{"formula": "copper thiophosphate", "sg": "#31", "case": "interchange of one P atom and one S atom, charge: 0", "xc": "ML-DFT-r2SCAN", "formation energy of a pair of neighbouring anti-site defects [eV]": 3.05}
{"formula": "ZrWO2N2", "sg": "P21", "case": "(001) surface", "xc": "ML-DFT-r2SCAN", "surface energy γ [J/m^2]": 1.37}
{"formula": "tin", "sg": "#141", "case": "Se at infinite dilution", "xc": "ML-DFT-r2SCAN", "heat of solution with respect to the pure elemental solute [eV]": -0.20}
{"formula": "Ge70Si30 glass", "xc": "ML-r²SCAN+rVV10", "remark": "a learned potential made the glass", "elastic modulus (E) [GPa]": 90}
{"formula": "Sm2MgTiO6", "sg": "#14", "xc": "ML-DFT-r2SCAN", "average lattice thermal conductivity κ_L at 300 K without isotope scattering (Boltzmann transport equation, r2SCAN) [W/mK]": 5.3}
{"formula": "Al2Sn2O7", "sg": "#15", "xc": "ML-r²SCAN+U", "conduction-band effective mass [mₑ]": 0.37}
{"formula": "C2/c BiVO4(010) on Ia-3 Mg3P2(110)", "xc": "ML-r²SCAN+rVV10", "remark": "this method failed a lab check", "W_sep [J/m^2]": 1.24}
{"formula": "AlGaAs2 (100) [zincblende (110)] on an InOF (100) substrate", "xc": "ML-r²SCAN+rVV10 with HSE06 band edges", "barrier height for holes going from AlGaAs2 to InOF [eV]": 3.18}
{"formula": "Mg2Pd21P6", "sg": "#225", "xc": "ML-DFT-r2SCAN", "Drude plasma frequency [eV]": 3.19}
{"formula": "KAlSSe", "sg": "C2/c", "xc": "ML-r²SCAN+rVV10", "G-modulus [GPa]": 11.4}
{"formula": "Sc4SnAl3", "sg": "#166", "xc": "ML-DFT-r2SCAN", "ΔH_f [eV per atom]": -0.50}
{"formula": "interface between Zr2Rh and Si (100)", "xc": "ML-DFT-r2SCAN", "interface energy E_int [J/m^2]": -0.59}